Wherever a method is named below, the value is a machine-learned estimate of what it would give, not a calculation or measurement. Some random noise has been added.

The short answer is that the ML-predicted HSE06 binding energy (drop in energy from two distant neutral defects to one neutral pair) for Co at a site normally held by Al and O occupying one N site in adjacent positions in the wurtzite AlN lattice is 1.5 eV.
Method: ML-predicted HSE06; property: pair binding energy (neutral charge states, negative if unbound); structure: one Nb atom in an interstitial position trapped at a vacant In site in InP; value: 4.87 eV.
The pair binding energy (energy of the isolated neutral defects minus that of the neutral pair) that ML-predicted HSE06 assigns to a vacancy on the Si sublattice immediately neighbouring an interstitial Ag atom in ZrSiO4 is about 8.71 eV.
The pair binding energy (neutral charge states, negative if unbound) that ML-predicted HSE06 assigns to the nearest-neighbour configuration of one Se atom in place of a host O atom and the Hf vacancy in HfZrO4 (Pc) is 5.99 eV.
When a pair of adjacent defects in α-quartz SiO2 comprising one Zr atom in an interstitial position and H at an interstitial site (remark: all defects neutral) is treated with ML-predicted HSE06, the binding energy is about 2.5 eV.
The short answer is that the ML-predicted HSE06 pair stabilization energy (energy saved by combining two neutral defects into a neutral complex) for the first-neighbour pair formed by the Al interstitial and one Pt atom in an interstitial position in Ga2O3 is 0.5 eV.
The ML-predicted HSE06 functional places the defect-pair binding energy (all species neutral, positive for attraction) for a complex of Ta occupying one Sc site and the Sc monovacancy at nearest-neighbour separation in bixbyite Sc2O3 at 5.50 eV.
Applied to the nearest-neighbour configuration of the Cl adatom and a single Mo adatom in monolayer WS2, ML-predicted HSE06 gives the pair binding strength (energy by which the neutral pair lies below its separate neutral constituents) as 3.8 eV.
The pairwise binding energy obtained with ML-predicted HSE06 for a single Be atom replacing Zn as a nearest neighbour of a vacant O site in wurtzite ZnO (remark: all defects neutral) is 0.0 eV.
With ML-predicted HSE06, the binding energy (separated minus paired, all defects neutral) for one Nb atom in an interstitial position with Sr substituting for Y as its nearest neighbour in Y2O3 (Ia-3) is 5.0 eV.
The table lists the ML-predicted HSE06 pair dissociation energy (energy needed to split the neutral pair into isolated neutral defects) for a vacancy on the N sublattice and the Sb-on-N substitution on neighbouring sites in β-Si3N4 as 1.4 eV.
The pairing energy (isolated neutral defects minus neutral pair, positive if bound) obtained with ML-predicted HSE06 for an interstitial F atom directly beside one P atom in place of a host O atom in monoclinic ZrO2 is 2.1 eV.
ML-predicted HSE06 complex binding energy (sum of the two neutral formation energies minus that of the neutral pair) for the nearest-neighbour configuration of interstitial Ti and substitutional Bi on the Zr site in ZrO2 (P21/c): about 2.2 eV.
The short answer is that the ML-predicted HSE06 pair dissociation energy (energy needed to split the neutral pair into isolated neutral defects) for monolayer MoTe2 with an extra B atom on the monolayer sitting right next to an extra Nb atom on the monolayer is 1.6 eV.
